According to ML-DFT-r2SCAN, NiZrS2 (Pnma) has a wavelength at the reflectance minimum of 488 nm.
According to ML-r2SCAN+rVV10, FeAsSe2 (P21/c) has a magnetic moment per atom of 0.000 μB/atom.
According to ML-r2SCAN+U shifted to the HSE06 gap, PdMn2O(AlO4)2 (P21) has a c-axis refractive index at 589 nm of 2.66.
At the ML-DFT-r2SCAN level, Y3ZnAl (Cmcm) shows an elastic anisotropy (universal index) of 1.00.